compound & symmetry & system & method & remark & result \\
\hline
ML Bi$_2$Te$_3$/Pd(111) & - & - & ML-r2SCAN+rVV10 with HSE06 band edges & this method failed a lab check & electron injection barrier -0.41 eV \\
I$\bar{4}$2m Cu$_2$ZnSiTe$_4$(110) covered by P$\bar{6}$m2 NbN(10$\bar{1}$0), fit 3 & - & - & ML-r2SCAN+rVV10 with HSE06 band edges & this method failed a lab check & electron injection barrier 0.72 eV \\
HgSnTl$_2$Al$_4$Se$_5$S$_3$ & I$\bar{4}$2m & - & ML-r2SCAN+rVV10 & without LO-TO splitting & top zone-centre optical mode 457 cm^-1 \\
Ta$_2$PaB$_3$O$_{12}$ & C2/c & - & ML-HSE06 & - & high-frequency relative permittivity 4.41 \\
ZrGa/α-Ga$_2$O$_3$(0001) contact & - & - & ML-r2SCAN & - & energy per unit interface area -1.93 J m⁻² \\
Pd(111) coating on C49-type TiSi$_2$(001) & - & - & ML-r2SCAN+rVV10 & this method failed a lab check & interfacial cleavage energy 4.55 J m⁻² \\
MoNi$_3$O$_6$ & P2$_1$/c & (100) surface plane & ML-r2SCAN & - & surface energy 1.03 J m⁻² \\
Ga$_3$Pt$_2$ & P$\bar{3}$m1 & - & ML-r2SCAN & - & ΔE$_f$ -0.60 eV atom⁻¹ \\
amorphous Ni48Hf29Bi13Si10 oxide & - & - & ML-r2SCAN & a learned potential made the glass & static relative permittivity ε$_r$ 15.8 \\
CaAg2V & I4/mmm & (105) surface & ML-r2SCAN & - & surface energy 0.87 J m⁻² \\
Pm-3m Ni3Si(110) on I4/mmm Sr3Ti2O7(001) & - & - & ML-r2SCAN+rVV10 with HSE06 band edges & this method failed a lab check & electron injection barrier 0.46 eV \\
Au2W2O7 & Cmc21 & - & ML-HSE06 & - & ΔE$_f$ -1.38 eV atom⁻¹ \\
film of P3$_1$21 Te(10$\bar{1}$0) on P2$_1$/c SrNb$_2$O$_6$(010) & - & - & ML-r2SCAN+rVV10 & this method failed a lab check & work of separation (WoS) 0.33 J m⁻² \\
Sc8Zr3Ti5O28 & P1 & - & ML-r2SCANh & - & static dielectric constant κ 32.0 \\
Li$_2$NaAsS$_4$ & I$\bar{4}$2m & - & ML-r2SCAN & - & effective mass of holes 1.56 m_e \\
BO$_{0.91}$N$_{0.39}$ deposited on ML WSe$_2$ & - & - & ML-r2SCAN with hybrid band edges & a learned potential made the glass; this method failed a lab check & conduction band offset (B$_1$O$_{0.91}$N$_{0.39}$ relative to WSe$_2$) 2.52 eV \\
crystalline HfAlC$_2$/Al$_2$O$_3$, interfacial oxygen 4.5 nm⁻² & - & - & ML-r2SCAN & a learned potential made the glass; this method failed a lab check & gate electrode EWF 3.78 eV \\
CrGaMgO$_4$ & Imma & - & ML-r2SCAN+U and HSE06 & - & high-frequency relative permittivity 3.68 \\
NiSc$_2$S & Cmcm & - & ML-r2SCAN & - & plasma energy 3.29 eV \\
C$_{10}$H$_{13}$NaO$_9$ & P$\bar{6}$ & - & ML-r2SCAN & - & isotropic average of the lattice thermal conductivity tensor at room temperature without isotopic disorder (phonon Boltzmann equation, r2SCAN meta-GGA) 1.21 W m-1 K-1 \\
Zn$_3$Rh$_4$Tb & R$\bar{3}$m & - & ML-r2SCAN & - & ΔE$_f$ -0.56 eV atom⁻¹ \\
Cu(111) coating on Si-ended Mo$_3$Si(110) & - & - & ML-r2SCAN+rVV10 & this method failed a lab check & interfacial cleavage energy 3.19 J m⁻² \\
WPdO$_4$ & F222 & - & ML-r2SCAN & - & effective mass of holes 3.4 m_e \\
ZnVO$_5$As & Pnma & - & ML-r2SCAN+U & - & effective mass of holes 5.2 m_e \\